Machine-learning estimates for real and hypothetical materials (not first-principles results).

[ML-r2SCAN+rVV10] K2Li2TeSe (P4mm): atomisation energy per atom including spin-orbit effects = 2.99 eV per atom
[ML-r²SCAN] MnGa2O4 (Imma): estimated dE_g^dir/d ln V = -2.92 eV
[ML-r²SCAN] Sr₄Nb₂O₉ (P2₁/c): electronic contribution to the polarizability = 26.3 Å³ per formula unit
[ML-r²SCAN] Pt4Ti (Im-3m): shear wave velocity = 2.33 km s⁻¹
[ML-r2SCAN+rVV10] Ca₂OF₂ (Ibam): valence-band density-of-states effective mass = 5.6 m_0
[ML-r²SCAN] YZn4Ru5 (P4/mmm): absorptive part of the interband relative permittivity at 3 eV = 13.4
[ML-r²SCAN] NbNiIrCu (I-4m2): estimated band gap with SOC = 0.00 eV
[ML-r²SCAN] Na₁₀EuSn₁₂ (I4̄3m): κ_min = 0.365 W/(m K)